Surrogate-model predictions

According to ML-predicted r2SCAN, Ga migration by the interstitial mechanism in ZrO2 (P42/nmc) (tetragonal, charge +3) has a migration barrier of 1.98 eV.
According to ML-predicted r2SCAN, Ta migration by the vacancy mechanism in Sc2O3 (Ia-3) (bixbyite, on Sc's site, paired with a vacancy of Sc, charge -1) has a migration barrier of 3.13 eV.
At the ML-predicted r2SCAN level, W migration by the interstitial mechanism in In2O3 (Ia-3) (bixbyite, charge +3) shows a migration barrier of 1.66 eV.
At the ML-predicted r2SCAN level, diffusion of interstitial La in rutile germania (q = +3) shows a migration barrier of 2.26 eV.
At the ML-estimated HSE06 level, diffusion of interstitial Mn in θ-aluminum oxide (q = +1) shows a migration barrier of 0.36 eV.
According to surrogate r2SCAN, diffusion of interstitial Te in zircon-type ZrSiO4 (q = +2) has a migration barrier of 0.74 eV.
According to ML-predicted r2SCAN, Mn migration by the interstitial mechanism in GaN (P63mc) (wurtzite, charge +3) has a migration barrier of 1.28 eV.
According to ML-predicted r2SCAN, C-vacancy-assisted migration of C-site Zn in rock salt tantalum carbide has a migration barrier of 4.23 eV.
At the estimated r2SCAN level, Zn-vacancy-assisted migration of Zn-site Sn in zinc oxide (ZnO) (q = -2) shows a migration barrier of 1.27 eV.
At the ML-r2SCAN level, Si-vacancy-assisted migration of Si-site Pd in orthorhombic nickel monosilicide shows a migration barrier of 1.78 eV.
At the estimated HSE06 level, diffusion of interstitial Co in rhombohedral LAO (q = +1) shows a migration barrier of 2.11 eV.
According to ML-estimated HSE06, Cd migration by the interstitial mechanism in YOF (R-3m) (rhombohedral, charge +2) has a migration barrier of 1.65 eV.
According to ML-estimated HSE06, diffusion of interstitial Ru in aluminum arsenide (AlAs) (q = +1) has a migration barrier of 1.04 eV.
At the ML-r2SCAN level, Ru-vacancy-assisted migration of Ru-site W in ruthenium (Ru) shows a migration barrier of 2.45 eV.
At the ML-estimated r2SCAN level, Si-vacancy-assisted migration of Si-site O in 3C-silicon carbide (q = +2) shows a migration barrier of 7.39 eV.
At the ML-r2SCAN level, diffusion of interstitial Ba in anatase titanium dioxide (q = +2) shows a migration barrier of 1.05 eV.
At the surrogate r2SCAN level, C migration by the vacancy mechanism in GaP (F-43m) (zinc-blende, on P's site, paired with a vacancy of P, charge -2) shows a migration barrier of 2.67 eV.
According to estimated HSE06, O-vacancy-assisted migration of O-site As in polar orthorhombic hafnia (q = -1) has a migration barrier of 3.12 eV.
At the surrogate r2SCAN level, diffusion of interstitial Cr in silicon (Si) (q = +2) shows a migration barrier of 0.89 eV.
According to estimated r2SCAN, diffusion of interstitial Ru in garnet YAG (q = +4) has a migration barrier of 1.48 eV.
According to surrogate r2SCAN, diffusion of interstitial N in bixbyite yttria (q = +1) has a migration barrier of 1.8 eV.
At the surrogate HSE06 level, Cd-vacancy-assisted migration of Cd-site Ge in cadmium telluride (CdTe) (q = 0) shows a migration barrier of 1.88 eV.
At the ML-estimated r2SCAN level, Ba migration by the interstitial mechanism in GaSb (F-43m) (zinc-blende, charge +2) shows a migration barrier of 1.37 eV.
At the ML-predicted r2SCAN level, diffusion of interstitial Bi in β-silicon nitride (q = +3) shows a migration barrier of 0.44 eV.